compound & theory & interface energy per unit area [J/m²] \\
\hline
LaPd5 on 6H-SiC(000-1) & ML-r2SCAN meta-GGA & 0.59 \\
NiSb2 on BP(001) & ML-r2SCAN meta-GGA & 1.11 \\
WC/InAlP₂(110) metal-semiconductor junction & ML-r2SCAN meta-GGA & 2.42 \\
VB2 on AlGaSb2(110) & ML-r2SCAN meta-GGA & 1.43 \\
Fe₃Si/β-Ga₂O₃(001) metal-semiconductor junction & ML-r2SCAN meta-GGA & 2.34 \\
YIr₂/SiGe(110) metal-semiconductor junction & ML-r2SCAN meta-GGA & 0.09 \\
TaRh₃/H-terminated diamond(001) metal-semiconductor junction & ML-r2SCAN meta-GGA & 2.66 \\
Sc₅Si₃/InAlP₂(110) metal-semiconductor junction & ML-r2SCAN meta-GGA & -0.50 \\
Os/CdZnTe₂(110) metal-semiconductor junction & ML-r2SCAN meta-GGA & 2.10 \\
V₃Ir/diamond(001) metal-semiconductor junction & ML-r2SCAN meta-GGA & 3.92 \\
LaOs2 on GaN(000-1) & ML-r2SCAN meta-GGA & 0.26 \\
NbB/diamond(111) metal-semiconductor junction & ML-r2SCAN meta-GGA & 3.94 \\
W₂B/Ga₂AsP(001) metal-semiconductor junction & ML-r2SCAN meta-GGA & 1.89 \\
Er₃Si₅/BP(001) metal-semiconductor junction & ML-r2SCAN meta-GGA & 0.63 \\
PdTe/InAlAs₂(110) metal-semiconductor junction & ML-r2SCAN meta-GGA & 0.50 \\
PdGe on InGaP2(001) & ML-r2SCAN meta-GGA & 0.76 \\
TaSi₂/β-Ga₂O₃(100) metal-semiconductor junction & ML-r2SCAN meta-GGA & 1.13 \\
WRh₃/BP(110) metal-semiconductor junction & ML-r2SCAN meta-GGA & 1.43 \\
Fe5Si3 on Si(001) & ML-r2SCAN meta-GGA & 1.96 \\
Pt3Te4 on ZnO(000-1) & ML-r2SCAN meta-GGA & 1.24 \\
ScPt/AlSb(001) metal-semiconductor junction & ML-r2SCAN meta-GGA & 0.43 \\
YH₂/Ge(110) metal-semiconductor junction & ML-r2SCAN meta-GGA & 0.25 \\
YGe/AlGaAs₂(001) metal-semiconductor junction & ML-r2SCAN meta-GGA & -0.42 \\
YCu₅/AlN(0001) metal-semiconductor junction & ML-r2SCAN meta-GGA & 1.47 \\
Er₃Si₅/H-terminated diamond(111) metal-semiconductor junction & ML-r2SCAN meta-GGA & 0.19 \\
Ni₂In/6H-SiC(0001̄) metal-semiconductor junction & ML-r2SCAN meta-GGA & 0.71 \\
TiCu2Al on F-terminated diamond(110) & ML-r2SCAN meta-GGA & -3.53 \\
Sc₅Si₃/O-terminated diamond(111) metal-semiconductor junction & ML-r2SCAN meta-GGA & -6.34 \\
CaGe₂/InAlP₂(110) metal-semiconductor junction & ML-r2SCAN meta-GGA & -0.16 \\
Ti₃Pd₅/c-BN(110) metal-semiconductor junction & ML-r2SCAN meta-GGA & 2.98 \\
Zr₃Si₂/N-terminated diamond(001) metal-semiconductor junction & ML-r2SCAN meta-GGA & 2.03 \\
WB₂/ZnO(0001) metal-semiconductor junction & ML-r2SCAN meta-GGA & 0.17 \\